Properties predicted by machine learning for real and hypothetical materials (not calculations)

We ran ML-r2SCAN+rVV10 with HSE06 band edges on an orthorhombic BaAu2P4(001)/hexagonal Na3P(0001) junction and found that its valence band discontinuity ΔE_v (positive if higher in BaAu2P4) is 0.17 eV.

We ran ML-HSE06 + spin-orbit coupling on the Hg0.0625Zn0.9375S0.6875Te0.3125/GaAs0.375P0.625 heterojunction on GaAs(001) (remark: this method failed a lab check) and found that its conduction band discontinuity ΔE_c (positive if higher in GaAs0.375P0.625) is 0.18 eV.

We ran ML-r²SCAN on a (210) slab of CdZn3Te4 (C2) and found that its γ_surf is 0.32 J/m².

When C9H20Br4ClO (P2_1/c) is calculated with ML-r2SCAN+rVV10, the effective mass of electrons is 3.8 m₀.

When Zr4GaSnN2 (P-6m2) is calculated with ML-r²SCAN, the plasma energy ħω_p is 4.31 eV.

We ran ML-r²SCAN on Ti4Zr11TeO32 (Fmmm) and found that its electronic contribution to the dielectric constant from r2SCAN is 5.53.

We ran ML-HSE06 on Cs2BaP2O7 (P-42_1c) and found that its estimated E_gap is 6.42 eV.

We ran ML-r²SCAN on amorphous Al60Si26B14 oxynitride with 18% N (remark: a learned potential made the glass) and found that its ε(0) is 7.18.

When tetragonal BaTiO3(100) on a monoclinic Zn2V2O7(110) substrate, lattice match 2 is calculated with ML-r2SCAN+rVV10 (remark: this method failed a lab check), the interfacial work of separation is 1.24 J/m².

We ran ML-HSE06 + spin-orbit coupling on the In0.5625Ga0.4375As0.0625Sb0.9375/In0.0625Al0.25Ga0.6875Sb heterojunction on InAs(001) (remark: this method failed a lab check) and found that its valence band discontinuity ΔE_v (positive if higher in In0.5625Ga0.4375As0.0625Sb0.9375) is 0.22 eV.

When the W(110)–1L-BiOI interface is calculated with ML-r2SCAN+rVV10, the work of separation without relaxation is 0.79 J/m².

We ran ML-r²SCAN on SmDyMg2Zn12 (Cmce) and found that its plasma energy ħω_p is 3.95 eV.

When a (010) slab of BaGa2Se4 (Cccm) (from the bulk band edges) is calculated with ML-r2SCAN+rVV10, the ionization potential (IP) is 4.17 eV.

We ran ML-r2SCAN+U on PtHfSnO6 (P4_2nm) and found that its estimated E_gap is 1.85 eV.

When a (112) slab of RuRh4Pt4 (I4/mmm) is calculated with ML-r²SCAN, the E_vac − E_F is 5.05 eV.

When Zn_Si in K2ZnSiS4 (Pmn2_1) is calculated with ML-r2SCAN with HSE06 band edges (remark: further charges may be stable), the (0/-1) thermodynamic transition level above the valence band edge is 1.35 eV.